Surrogate-model predictions

ML-HSE06 run on bulk hexagonal BN, nearest-neighbor pair of an extra, interstitial Na atom and a Fe interstitial finished: binding energy with pair and constituents neutral = 1.57 eV
ML-estimated HSE06 run on crystalline InGaZnO4, with Ga and Zn ordered in rows, Al replacing an In atom next to Be in place of one In atom finished: pair binding energy at total charge +2 = 0.25 eV
ML-estimated HSE06 run on 4H-SiC, tin replacing a silicon atom beside germanium at a silicon site finished: charge-conserving binding energy for Ge_Si(0) + Sn_Si(0) → Ge_Si–Sn_Si(0) = -0.08 eV
ML-predicted HSE06 run on β-Si3N4, P on Si's site next to Zr on Si's site finished: complex binding energy, P_Si(-1) + Zr_Si(-1) → P_Si–Zr_Si(-2) = 0.77 eV
surrogate HSE06 run on silicon, nearest-neighbour configuration of the Pd_Si substitutional defect and an extra Si atom between lattice sites finished: binding energy of the pair in charge state -1 = 2.36 eV
estimated HSE06 run on w-AlN, nearest-neighbour configuration of a single Na atom replacing Al and Ge substituting for Al finished: binding energy (positive if they attract) (Ge_Al(+1) + Na_Al(-1) → Ge_Al–Na_Al(0)) = 0.76 eV
surrogate HSE06 run on baddeleyite-type HfO2, Nb_Hf substitution next to substitutional niobium on the hafnium sublattice finished: energy lowering upon pairing, Nb_Hf(0) + Nb_Hf(+1) → Nb_Hf–Nb_Hf(+1) = 0.11 eV
ML-HSE06 run on α-Al2O3, Hf_Al-Li_i pair finished: binding energy for E_F pinned at mid-gap = -0.34 eV
estimated HSE06 run on wurtzite GaN, substitutional indium on the gallium sublattice next to yttrium in place of one gallium atom finished: binding energy with the Fermi level at mid-gap = -0.05 eV
ML-HSE06 run on monoclinic ZrO2, Re_Zr-Ti_Zr pair finished: pair binding energy at total charge +3 = 0.25 eV
ML-predicted HSE06 run on anatase TiO2, Ge_Ti-Mn_i complex finished: binding energy (positive if they attract) (Ge_Ti(0) + Mn_i(+3) → Ge_Ti–Mn_i(+3)) = 0.31 eV
ML-predicted HSE06 run on α-quartz SiO2, Hf occupying one Si site in the first coordination shell of the Re_Si substitutional defect finished: binding energy (positive if they attract) (Hf_Si(0) + Re_Si(+3) → Hf_Si–Re_Si(+3)) = 0.09 eV
ML-DFT-HSE06 run on CuAu-I ordered InGaAs2, complex of vanadium at an interstitial site and chromium at an interstitial site, ordered mixed crystal finished: E_bind for (Cr_i–vanadium_i)^{+} formed from Cr_i^{+} + vanadium_i^{+} + e⁻ (energy released on pairing) = 0.42 eV
ML-estimated HSE06 run on zinc-blende InP, nearest-neighbour pair of a single H interstitial and one Mn atom in an interstitial position finished: energy released by the reaction H_i(+1) + Mn_i(+1) → H_i–Mn_i(+2) = 0.12 eV
estimated HSE06 run on hexagonal GeO2, single Si atom replacing Ge in the first coordination shell of Li on the Ge sublattice finished: binding energy (positive if they attract) (Li_Ge(+1) + Si_Ge(0) → Li_Ge–Si_Ge(+1)) = 0.56 eV
estimated HSE06 run on 2H-MoS2 (P63/mmc), nearest-neighbor pair of a copper interstitial and aluminum in place of one molybdenum atom finished: binding energy of the neutral pair = 1.94 eV
ML-estimated HSE06 run on zinc-blende SiGe (F-43m), substitutional Ag on the Si site paired with the B_Ge substitutional defect at nearest-neighbour distance, an ordered alloy finished: neutral complex dissociation energy = 0.57 eV
estimated HSE06 run on zinc-blende BAs, S substituting for As beside substitutional Cu on the B sublattice finished: complex binding energy for total charge 0 = 1.44 eV
ML-estimated HSE06 run on monoclinic Ga2O3, Fe_Ga-W_Ga pair finished: binding energy with the Fermi level at the conduction band's bottom = 0.07 eV